ML-r2SCAN+rVV10 with HSE06 band edges predicts that CdF$_{2}$(110) with a Ni(001) overlayer has a φ$_{Bn}$ of 0.5 eV.
ML-r²SCAN gives Ac$_{3}$Pr$_{3}$Sc$_{2}$Al$_{4}$O$_{18}$ (P3m1, #156) an incompressibility of 182 GPa.
ML-r2SCAN+rVV10 predicts that Cu in dilute solid solution in tin (R-3m, #166) has a dissolution energy from the elemental solute of 1.2 eV.
ML-HSE06 with spin–orbit coupling predicts that the In$_{0.5}$Ga$_{0.5}$As$_{0.9375}$Sb$_{0.0625}$/In$_{0.4375}$Ga$_{0.5625}$As$_{0.375}$Sb$_{0.625}$ heterojunction grown on Al$_{0.5625}$Ga$_{0.4375}$Sb(001) (remark: this method failed a lab check) has a valence band step from In$_{0.4375}$Ga$_{0.5625}$As$_{0.375}$Sb$_{0.625}$ to In$_{0.5}$Ga$_{0.5}$As$_{0.9375}$Sb$_{0.0625}$ of -0.2 eV.